Surrogate-model predictions for possibly hypothetical materials (not first-principles results):

| compound | symmetry | system | theory | result |
|---|---|---|---|---|
| rhombohedral MgCo3Ge7 | R-3c | - | ML-DFT (r2SCAN) | minimum Drude plasma frequency over polarization directions 2.4 eV |
| BaY2TiO6 | C2/c | - | ML-r2SCAN shifted to the HSE06 gap | direct absorption onset at α = 1 μm⁻¹ 5.5 eV |
| orthorhombic TiCr16Ir3Rh3O | Pnma | - | ML-DFT (r2SCAN) | Pugh ratio (K/G) 1.4 |
| trigonal Sr2AlY3 | P31c | - | ML-DFT (r2SCAN) | C33 50 GPa |
| orthorhombic CuAsSe2 | Cmc2_1 | - | ML-r2SCAN+rVV10 | average volume per atom 23 A^3/atom |
| tetragonal Rb4ScIrPbCl12 | P-4 | - | ML-r2SCAN+rVV10 and r2SCAN | Fröhlich coupling constant α for holes 11 |
| Mg21Zn2Cu2Ni7O32 | P21/c | - | ML-DFT (r2SCAN) | mean sound speed 5.4 km/s |
| LiTaMn6Be4O19 | Cmm2 | - | ML-r2SCAN+U | width of the magnon spectrum 23 meV |
| rhombohedral NaCo4Sb2 | R-3m | (10-14) facet | ML-DFT (r2SCAN) | isotropic part of the surface stress tensor (positive for tension) 0.7 N/m |
| monoclinic In6AsS5 | C2/m | - | ML-DFT (r2SCAN) | Im ε_inter at ħω = 1.5 eV 2.8 |
| CsNaSbF5 | Cmcm | - | ML-DFT (r2SCAN) | energy separation between the two lowest conduction bands 0.1 eV |
| tetragonal Y8Ge5N | I-4 | - | ML-DFT (r2SCAN) | reflectivity at the bottom of the spectral dip 37 % |
| GaSi2 | C2/m | - | ML-DFT (r2SCAN) | Im ε_inter at ħω = 1 eV 3.9 |
| tetragonal Y5Ge4Pt | P4/mmm | - | ML-DFT (r2SCAN) | longitudinal wave speed cL 4.4 km/s |
| Pd6TlBi11 | Cm | - | ML-DFT (r2SCAN) | average volume per atom 26 A^3/atom |
| monoclinic LiTlSrO3 | C2/c | - | ML-DFT (r2SCAN) | average volume per atom 14 A^3/atom |
| Nb3BiP6O24 | R3 | - | ML-DFT (r2SCAN) | Debye temp. (from avg. phonon frequency) 941 K |
| tetragonal HfAl4 | I4_1/amd | (001) facet | ML-r2SCAN+rVV10 | isotropic part of the surface stress tensor (positive for tension) 2.0 N/m |
| orthorhombic Sn3O2Br2 | Pnma | - | ML-r2SCAN+rVV10 | energy of formation including the spin-orbit interaction -1.2 eV/atom |
| Na3Li9Te3SeN12 | P-1 | - | ML-r2SCAN+SOC | spin splitting ΔEVB 0.0 meV |
| La3Ag3Pt2 | P21/m | - | ML-DFT (r2SCAN) | DOS at the Fermi level 0.59 per eV per atom |
| Ni20InSn2B6 | Fm-3m | - | ML-DFT (r2SCAN) | lowest bulk plasmon energy 18 eV |
| orthorhombic Hf3Ir5Se10Cl6F6 | Amm2 | - | ML-r2SCAN+rVV10 | cohesion energy 4.9 eV/atom |
| Cu2Sn2Sb3Pd4 | I4/mmm | - | ML-DFT (r2SCAN) | intensity reflection coefficient at 550 nm 66 % |